Calculated results with some random noise added

We ran approximate HSE06 on interstitial F next to interstitial F in CaF2 in Fm-3m and found that its transition level ε(-1/-2) measured from the VBM is 2.23 eV.
When the (F_O + V_Zn) complex in wurtzite zinc oxide in P6₃mc is calculated with approximate HSE06, the transition level ε(+1/0) measured from the VBM is -0.2 eV.
When the (Cᵢ + Hᵢ) complex in 4H-silicon carbide is calculated with approximate HSE06, the transition level ε(0/-1) measured from the VBM is 2.79 eV.
When the (B_Be + V_O) complex in wurtzite beryllium oxide in P6₃mc is calculated with approximate HSE06 (remark: B_Be–v_O can rearrange into a lower defect), the transition level ε(+3/+1) measured from the VBM is 3.38 eV.
We ran approximate HSE06 on Mo on In's site next to a vacancy of In in bixbyite In2O3 in Ia-3 (remark: the host may rearrange around Mo_In–v_In(+3)) and found that its transition level ε(+3/0) measured from the VBM is 1.02 eV.
We ran approximate HSE06 on Cl on O's site in cubic Y2O3 in Ia-3 and found that its transition level ε(+1/0) measured from the VBM is 5.03 eV.
When the (P_Si + V_O) complex in α-quartz silica is calculated with approximate HSE06, the transition level ε(+1/0) measured from the VBM is 5.29 eV.
When the (Sc_Hf + Ta_Hf) complex in polar orthorhombic hafnium oxide in Pca2₁ is calculated with approximate HSE06, the transition level ε(-1/-2) measured from the VBM is 5.64 eV.
We ran approximate HSE06 on the (F_O + V_Ti) complex in anatase titanium dioxide in I4₁/amd (remark: the host may rearrange around F_O–v_Ti(+2); the host may rearrange around F_O–v_Ti(+1)) and found that its transition level ε(+2/+1) measured from the VBM is 0.27 eV.
When the (N_O + N_O) complex in rutile germanium dioxide is calculated with approximate HSE06, the transition level ε(0/-1) measured from the VBM is 1.38 eV.
When the (C_O + Li_Ga) complex in beta-gallium oxide in C2/m is calculated with approximate HSE06 (remark: C_O–Li_Ga(-1) has rearranged away from the named sites), the transition level ε(+2/-1) measured from the VBM is 3.55 eV.
When the (B_Si + Niᵢ) complex in diamond cubic silicon in Fd-3m is calculated with approximate HSE06, the transition level ε(0/-1) measured from the VBM is 0.62 eV.
We ran approximate HSE06 on the (C_O + N_O) complex in corundum (alumina) and found that its transition level ε(-2/-3) measured from the VBM is 5.12 eV.
We ran approximate HSE06 on the (Al_Sc + Mg_Sc) complex in bixbyite scandium oxide (remark: the host may rearrange around Al_Sc–Mg_Sc(+1); the host may rearrange around Al_Sc–Mg_Sc(+2)) and found that its transition level ε(+2/+1) measured from the VBM is 0.05 eV.
When As on Te's site next to As on Te's site in zinc-blende CdTe in F-43m is calculated with approximate HSE06 (remark: a lower state of As_Te–As_Te(+1) may be missing), the transition level ε(+2/+1) measured from the VBM is 0.26 eV.
We ran approximate HSE06 on N on C's site in C in Fd-3m and found that its transition level ε(+1/0) measured from the VBM is 3.43 eV.